Estimated by a model fitted to DFT

monoclinic HfO2 in P21/c, complex of a Re dopant on a Hf site and a H interstitial defect (Re(Hf)–H(i))
functional: ML-estimated HSE
remark: shallow levels aren't counted
(0/-1) acceptor level above the valence band: 4.12 eV